Estimated by a model fitted to DFT

ML-estimated HSE06 predicts that Al on Si's site next to O on Ge's site in zinc-blende SiGe in F-43m (an ordered alloy) (remark: shallow levels aren't counted) has a E(+1/0) − E_VBM of 0.57 eV.